Surrogate-model predictions.

## Ca2(SbO4)F [C2/c]
ML-HSE06 results
ε∞: 2.95

## MnTe6Mo2At4Pb2 [P3m1]
ML-HSE06 results
ε∞: 11.7